crystalline TaC on amorphous Al2O3 with 2 O/nm² between them
functional: ML-r2SCAN
remark: a learned potential made the glass
unrelaxed work of separation: 3.17 J m-2

TiZr/a-HfSiO4 gate stack
functional: ML-r2SCAN
remark: a learned potential made the glass
unrelaxed work of separation: 3.14 J m-2

Al3Sr/a-HfSiO4 gate stack
functional: ML-r2SCAN
remark: a learned potential made the glass
unrelaxed work of separation: 1.65 J m-2

Tl3Mg on amorphous Al2O3
functional: ML-r2SCAN
remark: a learned potential made the glass
unrelaxed work of separation: 0.80 J m-2

crystalline Cd3HfN4/a-ZrO2 gate stack, interfacial oxygen 4.5 nm⁻²
functional: ML-r2SCAN
remark: a learned potential made the glass
unrelaxed work of separation: 3.36 J m-2

crystalline W3ZrC4/a-SiO2 gate stack
functional: ML-r2SCAN
remark: a learned potential made the glass
unrelaxed work of separation: 0.90 J m-2

Zr3Tl/a-Al2O3 gate stack
functional: ML-r2SCAN
remark: a learned potential made the glass
unrelaxed work of separation: 1.81 J m-2

Pd3In/a-ZrO2 gate stack
functional: ML-r2SCAN
remark: a learned potential made the glass
unrelaxed work of separation: 0.90 J m-2

crystalline Pd3Hf/a-HfO2 gate stack, interfacial oxygen 7 nm⁻²
functional: ML-r2SCAN
remark: a learned potential made the glass
unrelaxed work of separation: 4.14 J m-2

Hf3Sr/a-ZrO2 gate stack
functional: ML-r2SCAN
remark: a learned potential made the glass
unrelaxed work of separation: 3.21 J m-2

Pb3Si/a-HfSiO4 gate stack
functional: ML-r2SCAN
remark: a learned potential made the glass
unrelaxed work of separation: 0.25 J m-2

Ti3Mg/a-HfO2 gate stack
functional: ML-r2SCAN
remark: a learned potential made the glass
unrelaxed work of separation: 3.10 J m-2

crystalline HfBiN2/a-SiO2 gate stack
functional: ML-r2SCAN
remark: a learned potential made the glass
unrelaxed work of separation: 0.62 J m-2

IrW/a-Al2O3 gate stack
functional: ML-r2SCAN
remark: a learned potential made the glass
unrelaxed work of separation: 2.32 J m-2

Ca on amorphous Al2O3 with 2 O/nm² between them
functional: ML-r2SCAN
remark: a learned potential made the glass
unrelaxed work of separation: 2.86 J m-2

crystalline Ru3Hf on amorphous HfSiO4
functional: ML-r2SCAN
remark: a learned potential made the glass
unrelaxed work of separation: 2.20 J m-2

Fe3W on amorphous ZrO2 with 2 O/nm² between them
functional: ML-r2SCAN
remark: a learned potential made the glass
unrelaxed work of separation: 2.89 J m-2

crystalline Al3Ag on amorphous HfO2
functional: ML-r2SCAN
remark: a learned potential made the glass
unrelaxed work of separation: 2.02 J m-2

titanium aluminide/a-HfO2 gate stack
functional: ML-r2SCAN
remark: a learned potential made the glass
unrelaxed work of separation: 2.69 J m-2

largely disordered LaTc/a-HfO2 gate stack
functional: ML-r2SCAN
remark: a learned potential made the glass
unrelaxed work of separation: 3.43 J m-2

TlPb on amorphous HfO2 with 4.5 O/nm² between them
functional: ML-r2SCAN
remark: a learned potential made the glass
unrelaxed work of separation: 2.41 J m-2

crystalline Cd3Pt/a-HfO2 gate stack, interfacial oxygen 2 nm⁻²
functional: ML-r2SCAN
remark: a learned potential made the glass
unrelaxed work of separation: 2.18 J m-2

crystalline Ag3Pt/a-HfSiO4 gate stack, interfacial oxygen 4.5 nm⁻²
functional: ML-r2SCAN
remark: a learned potential made the glass
unrelaxed work of separation: 1.74 J m-2

crystalline WPt/a-ZrO2 gate stack
functional: ML-r2SCAN
remark: a learned potential made the glass
unrelaxed work of separation: 3.01 J m-2